# Output of a DFT surrogate for possibly hypothetical materials

| Crystal | Symmetry | System | Theory | Remark | Result |
|---|---|---|---|---|---|
| (210) B2 YPd surface | - | - | ML-r²SCAN | - | work function 3.2 eV |
| (110) wurtzite-derived Mg₂PN₃ surface | - | from the bulk band edges | ML-HSE06 | - | ionisation energy 6.0 eV |
| KNaCdP₂O₇ | P2₁/c | - | ML-r²SCAN | - | hole effective mass m_p* 7 m₀ |
| MgTe | P42/mnm | (100) surface | ML-r²SCAN | - | DFT-r2SCAN adsorption energy of atomic oxygen 0.8 eV |
| TiN(001)/wolframite-type InTaO₄(010) | - | - | ML-r²SCAN+rVV10 with HSE06 band edges | - | Φ_Bn 1.1 eV |
| BaMg₂P₂(101̄1) [P3̄m1]/AlN(101̄0) [P6₃mc] interface | - | - | ML-r²SCAN+rVV10 | this method failed a lab check | work per unit area to separate the interface into two free surfaces 1.2 J/m² |
| BaMoO₄(001) [I4₁/a] on an AlInP₂(100) [P4̄m2] [zincblende (110)] substrate | - | - | ML-r²SCAN+rVV10 with HSE06 band edges | - | valence band discontinuity ΔE_v (positive if higher in BaMoO₄) -3.7 eV |
| La₅Si₆SnPd₄ | Immm | - | ML-r²SCAN | - | average linear thermal expansion coefficient at 300 K 11 ×10⁻⁶ K⁻¹ |